README: all listed values are machine-learned estimates of what the stated method would give and should not be cited as calculations or measurements. Some random noise has been added.

The entry for the As_N–Au_i complex in zincblende boron nitride records the ML-HSE06 binding energy (positive if they attract) (between neutral defects) as 1.6 eV.
ML-r2SCAN+rVV10 puts the interfacial work of separation for Nb(110) on Ta-terminated TaN(0001) (tungsten carbide structure) with 13.5 H atoms per square nanometre between them (remark: this method has passed no lab check, and failed one on pairs that react) at 3.4 J/m².
ML-r²SCAN | a single S interstitial at the boundary between Si(001) and a film of a-Al0.6Si0.4O1.7 (remark: an idealized interface; a learned potential made the glass) | segregation energy (negative when the best interface site is more stable than a site inside the semiconductor) | about -2.53 eV
For In(101)/TiSi(210) (FeB structure) with an amount of F equivalent to 1.07 ML between film and substrate (remark: not checked against measurements), the ML-r²SCAN relaxed separation work (lower of the values for leaving the impurity on the film or on the substrate) is 0.45 J/m².
Modelling a pair made of Re on the Ge site and an interstitial Cr atom (Re_Ge–Cr_i) in zincblende Si0.5Ge0.5 (alloy with ordered site occupancy) with ML-HSE06, one finds that the binding energy (positive if they attract) (between neutral defects) is 1.8 eV.
Note on Cd(0001) on HfO2(110) (polar orthorhombic hafnia structure) with 13.0 atoms of H per square nanometre between them (remark: this method failed a lab check: a work of adhesion's change between two substrates): interfacial work of separation with ML-r2SCAN+rVV10 is 0.47 J/m².
Using ML-HSE06, we find that the association energy (> 0 is attractive) for neutral pair from neutral constituents for the Hf–Pt complex (Hf_{i}–Pt_{i}) in ceria (CeO2) (#225) is 0.3 eV.
With exchange and correlation described by ML-HSE06, the total neutral-cluster binding energy for a vacancy whose nearest neighbours include one Se and three Be in α-germanium is 4.1 eV.
Using ML-HSE06, we find that the binding energy for neutral defects (positive means attraction) for Fe$_\text{i}$–Ag$_\text{Ge}$ in zinc-blende Si$_{0.5}$Ge$_{0.5}$ (chemically ordered alloy) is about 1.6 eV.
With exchange and correlation described by ML-r²SCAN, the segregation energy (negative when the best interface site is more stable than a site inside the semiconductor) for In occupying one Ge site at the Ge(001) face beneath a layer of YCu2 (remark: an idealized interface) is -1.19 eV.
[ML-HSE06] The interstitial trapping energy for Ta at an interstitial site added to a complex of one vacancy and four Bi on adjoining lattice sites in Si (remark: all defects neutral) is 0.2 eV.
ML-HSE06 | substitutional Bi on the N site paired with substitutional Y on the B site in zinc-blende boron nitride | association energy (positive = bound) for neutral pair from neutral constituents | -1.3 eV
The relaxed work of separation (impurity left on the energetically preferred surface) that ML-r²SCAN assigns to the K(110)/Ti-terminated Ti2AlN(0001) (211 MAX structure) stack with Cr at a dose of 2.6e14 cm^-2 between the layers (remark: not checked against measurements) is 0.8 J/m².
